Estimates for ideal, clean interfaces

According to ML-estimated r2SCAN+rVV10, Fm-3m HfC(100) on Fm-3m RbBr(100) (remark: this method failed a lab check: work of separation) has a work of separation of 0.3 J/m². At the ML-estimated r2SCAN+rVV10 level, cubic LuMg(110) covered by monoclinic Ir4Si5(001) shows a work of separation of 3.3 J/m². According to ML-estimated r2SCAN+rVV10, orthorhombic Ag2O3(010) covered by rhombohedral Ni3C(11-23) (remark: this method failed a lab check: work of separation) has a work of separation of 4.6 J/m². According to ML-estimated r2SCAN+rVV10, orthorhombic K2Se3(100) covered by CsCl-type NdHg(110) (remark: this method failed a lab check: work of separation) has a work of separation of 1.6 J/m².